According to ML-r2SCAN+rVV10, the RbPSe6 (1 0 0) surface (Pca21, No. 29) has a mean of the two principal surface stresses (tension positive) of 0.10 N/m.

According to ML-r²SCAN, the Zn8Ta5 (0001) surface (P63/mmc, No. 194) has a mean of the two principal surface stresses (tension positive) of 2.12 N/m.